These calculated values have been blurred a little, so none is exact.

For the β-Al0.75Ga1.25O3/β-Al0.25Ga1.75O3 heterojunction, strained to β-Ga2O3 (001) (remark: this method failed a lab check: barrier for holes), we find the approximate dielectric-dependent hybrid + SOC hole barrier from the first layer into the second to be 0.1 eV.
In this work, the transition level above valence band (-1/-2) for the (C(S)–Ta(Mo)) defect complex in 2H-MoS2 (P6_3/mmc, No. 194) at the approximate r²SCAN level is about 0.73 eV.
Method: approximate HSE06; property: segregation energy (from the interior of Si0.5Ge0.5); structure: Sb replacing Ge or Si at the interface between Si0.5Ge0.5 and the Si(111) substrate (1.95 x 10^14 cm^-2) (remark: the alloy is an ordered stand-in); value: about 0.0 eV.
Turning to interstitial P (P(i)) diffusion in zircon-type O4SiZr (I4_1/amd, No. 141, charge state +5) (remark: r2SCAN's barrier changed by -0.30 eV from the smaller supercell to the larger, so it may not be converged in the cell's size; In r2SCAN a form with the displaced host atom further from the guest, or the host further rearranged, lies up to 0.6 eV below the lowest compact form), the approximate r²SCAN migration barrier (along [0 0 1]) amounts to about 1.4 eV.
As for tin in gold at 500 K, the free energy of segregation to grain boundaries with approximate r²SCAN comes out at about -0.28 eV.
Next is Nb on Hf's site next to Sc on Hf's site in monoclinic HfO2 (P21/c), where approximate HSE06 puts the binding energy (positive if they attract) (Fermi level at the conduction band's bottom) at about -0.54 eV.
